Surrogate-model predictions

Formula, Symmetry, System, Method, Remark, Result
germanium, -, -1 state of Ta on interstitial sites, ML-estimated r2SCAN, -, migration barrier 1.54 eV
alpha-Al2O3, -, Al on O's site next to Sn on Al's site, ML-estimated HSE06, shallow levels aren't counted, +2/+1 ionization level above the VBM 3.92 eV
wurtzite GaN, -, interstitial B in charge state -1, ML-HSE06, -, migration barrier 1.88 eV
monoclinic HfO2, P21/c, As_O-Ba_Hf complex, ML-estimated HSE06, shallow levels aren't counted, transition level above valence band (-1/-3) 3.31 eV